| Crystal | Space group | Case | Functional | Remark | Result |
|---|---|---|---|---|---|
| Pb(100) [Fm3̄m]/PbTe(100) [Fm3̄m] interface | - | - | ML-r²SCAN+rVV10 | this method failed a lab check | work of separation 0.54 J/m² |
| Cs₄Mg₃H₁₀ | Cmce | Li-for-Mg substitution (Li_Mg) | ML-HSE06 | further charges may be stable | transition level above valence band (0/-1) 1.14 eV |
| NaPb2NiS6 | P1 | - | ML-r²SCAN | - | predicted band gap 0.17 eV |
| CdBe₂S₃ | Cc | (001) slab | ML-r²SCAN+rVV10 | - | surface energy 0.80 J/m² |